Formula	Space group	Theory	Polaron mass for electrons [mₑ]
K2Se2 (potassium selenide)	P-62m	ML-r²SCAN+rVV10 and r²SCAN	0.8
NaDyC2O6	C2/c	ML-DFT-r2SCAN	5
InBa2O3F	P4/nmm	ML-DFT-r2SCAN	0.7
CuO2 (copper oxide)	P63mc	ML-r²SCAN+U+rVV10 and r²SCAN+U	1.0
BaCa2Mg15O18	Cmm2	ML-DFT-r2SCAN	0.6
Li2GeSiS4	Pmn21	ML-DFT-r2SCAN	0.8
ordered K1.5Rb0.5Te2O7	P-43m	ML-DFT-r2SCAN	0.5
BaSb6Si3B6O24F2	P3m1	ML-DFT-r2SCAN	2.7
LiAg2F6 (lithium silver fluoride)	Pc	ML-DFT-r2SCAN	7
Al4GeO4	Cmc21	ML-DFT-r2SCAN	0.5
MgI2O6	P21	ML-DFT-r2SCAN	3.0
KCdCO3F	P-6c2	ML-DFT-r2SCAN	1.4